Machine-learning estimates, not calculations

With ML-estimated r2SCAN+rVV10, we obtain for a film of NbRh$_3$ (111) on Nb$_5$N$_6$ (0001) a work of separation of 2.95 J/m². Calculations on P63/mmc Hf(10-10) on Im-3m Ta(110) with ML-estimated r2SCAN+rVV10 yield a work of separation of 4.32 J/m². Calculations on a film of Pm (0001) on Ag$_3$Sn (001) with ML-estimated r2SCAN+rVV10 yield a work of separation of 2.41 J/m². Calculations on a film of Pd$_2$B (101) on Nb$_3$Pt (110) with ML-estimated r2SCAN+rVV10 yield a work of separation of 4.16 J/m². With ML-estimated r2SCAN+rVV10, we obtain for a film of CoSi (110) on TiN (100) a work of separation of 1.73 J/m². With ML-estimated r2SCAN+rVV10, we obtain for Pd(111) on TiO2(001) (brookite structure) (remark: this method failed a lab check: a work of adhesion's change between two substrates) a work of separation of 1.16 J/m². Calculations on a film of Zr$_5$Te$_6$ (11$\bar{2}$0) on AlAs (110) with ML-estimated r2SCAN+rVV10 (remark: this method failed a lab check: work of separation) yield a work of separation of 0.96 J/m². Calculations on a film of Zr$_5$Te$_6$ (11$\bar{2}$0) on CuInSe$_2$ (110) with ML-estimated r2SCAN+rVV10 (remark: this method failed a lab check: work of separation) yield a work of separation of 1.05 J/m². With ML-estimated r2SCAN+rVV10, we obtain for a film of GaGeTe (0001) on CaAgAs (0001) a work of separation of 0.43 J/m². With ML-estimated r2SCAN+rVV10, we obtain for P63/mmc Os(10-10) on P4/mmm TiAl(110) a work of separation of 5.33 J/m². Calculations on the Sc (0001)–SiO$_2$ (001) (α-cristobalite type) interface with ML-estimated r2SCAN+rVV10 (remark: this method failed a lab check: a work of adhesion's change between two substrates) yield a work of separation of 3.24 J/m². With ML-estimated r2SCAN+rVV10, we obtain for a film of SnS$_2$ (0001) on GaP (110) a work of separation of 0.21 J/m². Calculations on Pbam Bi2Al4O9(001) on Pnma CaTiO3(100) with ML-estimated r2SCAN+rVV10 yield a work of separation of 0.38 J/m². With ML-estimated r2SCAN+rVV10, we obtain for a film of Au (111) on ZnP$_2$ (001) (remark: this method failed a lab check: work of separation) a work of separation of 1.25 J/m². Calculations on a film of VIr$_3$ (111) on CaSc$_2$O$_4$ (100) with ML-estimated r2SCAN+rVV10 (remark: this method failed a lab check: work of separation) yield a work of separation of 0.94 J/m². With ML-estimated r2SCAN+rVV10, we obtain for P4/nmm NdSF(001) on P21/m ZrSe3(001) a work of separation of 0.33 J/m².